Surrogate-model predictions

We ran ML-r²SCAN+rVV10 on cubic Ir(100) on a hexagonal Os(0001) substrate and found that its ideal work of separation is 6.1 J/m2. We ran ML-r²SCAN+rVV10 on cubic Ti3AlN(110) on a cubic Ge(100) substrate (remark: this method failed a lab check: work of separation) and found that its ideal work of separation is 4.2 J/m2. We ran ML-r²SCAN+rVV10 on orthorhombic SrSnO3(001) on a cubic SrCl2(110) substrate and found that its ideal work of separation is 0.7 J/m2. When P63/mmc Ru(0001) on P21/c Sr2B2O5(101) is calculated with ML-r²SCAN+rVV10 (remark: this method failed a lab check: work of separation), the ideal work of separation is 0.6 J/m2. When orthorhombic Ag3Sn(001) on a tetragonal Ti5Te4(110) substrate is calculated with ML-r²SCAN+rVV10, the ideal work of separation is 0.8 J/m2. We ran ML-r²SCAN+rVV10 on Pm-3n V3Sn(100) on Pnma Cr3C2(100) and found that its ideal work of separation is 4.7 J/m2. When I41/amd YSi2(001) on Pm-3m BaNbO3(100) is calculated with ML-r²SCAN+rVV10, the ideal work of separation is 2.1 J/m2. We ran ML-r²SCAN+rVV10 on rhombohedral LiPb(11-20) on an orthorhombic Ba2ZnSb2(010) substrate (remark: this method failed a lab check: work of separation) and found that its ideal work of separation is 0.6 J/m2. We ran ML-r²SCAN+rVV10 on cubic LiGa(111) on a cubic ZnTe(111)A substrate (remark: this method failed a lab check: work of separation) and found that its ideal work of separation is 1 J/m2. When orthorhombic Pd3S(111) on a hexagonal MoP(10-10) substrate is calculated with ML-r²SCAN+rVV10, the ideal work of separation is 3 J/m2. When tetragonal CuAl2(211) on a cubic ScPtSb(110) substrate is calculated with ML-r²SCAN+rVV10 (remark: this method failed a lab check: work of separation), the ideal work of separation is 2.1 J/m2. When cubic KMgH3(110) on an orthorhombic CoAsS(120) substrate is calculated with ML-r²SCAN+rVV10, the ideal work of separation is 1.1 J/m2. When tetragonal Pt3Ge(211) on a hexagonal Hf(0001) substrate is calculated with ML-r²SCAN+rVV10, the ideal work of separation is 5.2 J/m2. We ran ML-r²SCAN+rVV10 on cubic ScPt3(100) on an orthorhombic BaH2(100) substrate (remark: this method failed a lab check: work of separation) and found that its ideal work of separation is 2.3 J/m2. We ran ML-r²SCAN+rVV10 on hexagonal TaB2(0001) on a cubic NdMg2(111) substrate and found that its ideal work of separation is 3.7 J/m2. We ran ML-r²SCAN+rVV10 on Pnma Nb2C(011) on P42/mnm Ti2N(210) and found that its ideal work of separation is 3.7 J/m2. When tetragonal MoSi2(001) on an orthorhombic BaSiO3(001) substrate is calculated with ML-r²SCAN+rVV10 (remark: this method failed a lab check: work of separation), the ideal work of separation is 0.9 J/m2. We ran ML-r²SCAN+rVV10 on I4/mcm Fe2B(211) on Pm-3m VRh3(100) and found that its ideal work of separation is 5.1 J/m2. We ran ML-r²SCAN+rVV10 on hexagonal WN(10-10) on an orthorhombic Sc2Se3(001) substrate (remark: this method failed a lab check: work of separation) and found that its ideal work of separation is 0.6 J/m2. When rhombohedral LiPb(10-11) on a cubic BN(110) substrate is calculated with ML-r²SCAN+rVV10 (remark: this method failed a lab check: work of separation), the ideal work of separation is 1.1 J/m2. We ran ML-r²SCAN+rVV10 on Sr(001) on Si-ended Mo3Si(110) (A15 structure) (remark: this method has passed no lab check, and failed one on pairs that react) and found that its ideal work of separation is 2.1 J/m2. We ran ML-r²SCAN+rVV10 on orthorhombic NiGe(011) on a hexagonal NiSb(0001) substrate and found that its ideal work of separation is 2.9 J/m2. When cubic Li(110) on a rhombohedral B(11-20) substrate is calculated with ML-r²SCAN+rVV10 (remark: this method failed a lab check: work of separation), the ideal work of separation is 3.3 J/m2. When trigonal PtSe2(0001) on a rhombohedral NiS(10-11) substrate is calculated with ML-r²SCAN+rVV10, the ideal work of separation is 0.3 J/m2. When hexagonal WC(10-10) on a cubic ScF3(110) substrate is calculated with ML-r²SCAN+rVV10 (remark: this method failed a lab check: work of separation), the ideal work of separation is 0.7 J/m2. When Pm-3m LaPb3(100) on Fm-3m Yb(100) is calculated with ML-r²SCAN+rVV10, the ideal work of separation is 1.7 J/m2. When Pbcn Mo2C(101) on P63/mmc Zn(0001) is calculated with ML-r²SCAN+rVV10, the ideal work of separation is 3 J/m2. When trigonal HfTe2(0001) on an orthorhombic Rb2P3(111) substrate is calculated with ML-r²SCAN+rVV10 (remark: this method failed a lab check: work of separation), the ideal work of separation is 0.5 J/m2. When orthorhombic Cu2GeTe3(010) on an orthorhombic ZrPtGe(001) substrate is calculated with ML-r²SCAN+rVV10, the ideal work of separation is 1.6 J/m2. When cubic ScNi2(111) on a rhombohedral Sb2Te3(0001) substrate is calculated with ML-r²SCAN+rVV10 (remark: this method failed a lab check: work of separation), the ideal work of separation is 2.2 J/m2. We ran ML-r²SCAN+rVV10 on tetragonal PtS(001) on a cubic SrSe(100) substrate and found that its ideal work of separation is 0.3 J/m2. We ran ML-r²SCAN+rVV10 on P-6m2 MoC(11-20) on R3m NiS(10-11) and found that its ideal work of separation is 3.3 J/m2.